According to ML-r²SCAN+U, CaCuMn2F8 in Cmmm has a conduction-band effective mass of 8.4 m₀.
At the ML-r2SCAN level, Mo$_{82}$Ta$_{12}$B$_6$ glass (remark: a learned potential made the glass) shows a density of 10.62 g/cm^3.